## ZrRu2–AlGaSb2 (110) interface
ML-r2SCAN results
interface energy: 0.41 J/m²

## FeGe–Si (111) interface
ML-r2SCAN results
interface energy: 1.14 J/m²

## Y2C–AlN (10-10) interface
ML-r2SCAN results
interface energy: 1.07 J/m²

## RhIn–InAs (110) interface
ML-r2SCAN results
interface energy: 0.74 J/m²

## Co3B on InAlAs2(001)
ML-r2SCAN results
interface energy: 1.70 J/m²

## Sc5Si3 on Si(111), with segregated Bi
ML-r2SCAN results
interface energy: 0.83 J/m²

## PdCoO2–AlP (110) interface
ML-r2SCAN results
interface energy: -3.22 J/m²

## Pd3Pb–AlN (10-10) interface
ML-r2SCAN results
interface energy: 2.17 J/m²

## TiSb–CdTe (001) interface
ML-r2SCAN results
interface energy: 0.52 J/m²

## Mg2Er–Ge (111) interface
ML-r2SCAN results
interface energy: -0.97 J/m²

## HfRh3–InGaP2 (001) interface
ML-r2SCAN results
interface energy: -0.24 J/m²

## Au2Pb–InAlAs2 (001) interface
ML-r2SCAN results
interface energy: 0.42 J/m²

## Y5Si3 on GaN(000-1)
ML-r2SCAN results
interface energy: 0.26 J/m²

## NiSi2–3C-SiC (100) interface
ML-r2SCAN results
interface energy: 1.55 J/m²

## HfRh3–AlN (000-1) interface
ML-r2SCAN results
interface energy: 2.03 J/m²

## Ti3Ir–F-terminated diamond (100) interface
ML-r2SCAN results
interface energy: -2.06 J/m²

## Ca5Au3–Si (110) interface, with segregated Au
ML-r2SCAN results
interface energy: 0.10 J/m²

## Au3Zn–β-Ga2O3 (100) interface
ML-r2SCAN results
interface energy: 1.10 J/m²

## ScCo–Si (100) interface
ML-r2SCAN results
interface energy: -0.12 J/m²

## CaGe on CdSe(10-10)
ML-r2SCAN results
interface energy: -1.48 J/m²

## Mo3S4 on GaSb(001)
ML-r2SCAN results
interface energy: 0.50 J/m²

## V4As3 on Si(111), with segregated Te
ML-r2SCAN results
interface energy: 1.11 J/m²

## Tm–β-Ga2O3 (010) interface
ML-r2SCAN results
interface energy: -6.29 J/m²

## AuCu3 on diamond(111)
ML-r2SCAN results
interface energy: 3.90 J/m²